{"formula": "thorium oxyselenide (001) [P4/nmm]/Sr₃Sn₂O₇ (100) [Cmcm] junction", "xc": "ML-r2SCAN+rVV10", "interface dipole [eV]": 0.96}
{"formula": "strontium (101̄1) [P6₃/mmc]/sodium chloride (100) [Fm3̄m] junction", "xc": "ML-r2SCAN+rVV10", "interface dipole [eV]": 1.09}
{"formula": "NbIr (101) [P4/mmm]/tungsten diselenide (0001) [P6₃/mmc] junction, lattice match 2", "xc": "ML-r2SCAN+rVV10", "interface dipole [eV]": 0.15}
{"formula": "copper aluminum oxide (011̄2) [R3̄m]/zinc selenide (110) [F4̄3m] junction", "xc": "ML-r2SCAN+rVV10", "interface dipole [eV]": -0.44}
{"formula": "zinc selenide (100) [F4̄3m]/disilicon dinitride oxide (010) [Cmc2₁] junction", "xc": "ML-r2SCAN+rVV10", "interface dipole [eV]": -0.68}
{"formula": "I41/amd TiO2(112) on P3121 BiPO4(10-10)", "xc": "ML-r2SCAN+rVV10", "interface dipole [eV]": 0.17}
{"formula": "Im-3m Cr(110) on P42/mnm ZnSb2O6(100)", "xc": "ML-r2SCAN+rVV10", "interface dipole [eV]": -1.24}
{"formula": "zirconium tritelluride (101̄) [P2₁/m]/hafnium oxide (100) [P4₂/nmc] junction", "xc": "ML-r2SCAN+rVV10", "interface dipole [eV]": 0.67}